Crystal  Functional  Remark  EWF [eV]
crystalline LaRu electrode on a-HfO$_2$, with 2 interfacial O atoms per nm²  ML-DFT-r2SCAN  a learned potential made the glass; this method failed a lab check  3.37
crystalline Ti3Y on amorphous Al2O3  ML-DFT-r2SCAN  a learned potential made the glass; this method failed a lab check  3.36
Ca$_3$Ti electrode on a-SiO$_2$  ML-DFT-r2SCAN  a learned potential made the glass; this method failed a lab check  3.01
crystalline MoZrN$_2$ electrode on a-Al$_2$O$_3$  ML-DFT-r2SCAN  a learned potential made the glass; this method failed a lab check  3.31
crystalline MoNbN$_2$ electrode on a-ZrO$_2$  ML-DFT-r2SCAN  a learned potential made the glass; this method failed a lab check  3.71
crystalline Zr$_3$TiN$_4$ electrode on a-Al$_2$O$_3$, with 4.5 interfacial O atoms per nm²  ML-DFT-r2SCAN  a learned potential made the glass; this method failed a lab check  4.64
TlIr electrode on a-HfO$_2$  ML-DFT-r2SCAN  a learned potential made the glass; this method failed a lab check  4.04
crystalline IrZr electrode on a-Al$_2$O$_3$  ML-DFT-r2SCAN  a learned potential made the glass; this method failed a lab check  3.84
crystalline WTi electrode on a-Al$_2$O$_3$, with 7 interfacial O atoms per nm²  ML-DFT-r2SCAN  a learned potential made the glass; this method failed a lab check  4.34
Cd3Cr on amorphous ZrO2  ML-DFT-r2SCAN  a learned potential made the glass; this method failed a lab check  3.87
La$_3$Ta electrode on a-SiO$_2$  ML-DFT-r2SCAN  a learned potential made the glass; this method failed a lab check  3.11
crystalline ZrCuC$_2$ electrode on a-ZrO$_2$  ML-DFT-r2SCAN  a learned potential made the glass; this method failed a lab check  3.75